These calculated values have been blurred a little, so none is exact

{"formula": "monoclinic ordered Hf0.5Zr0.5O2", "sg": "Pc", "case": "Al_Hf–V_O center, an ordered alloy", "xc": "approximate HSE", "binding energy of the complex for neutral defects (positive if bound) [eV]": 3.64}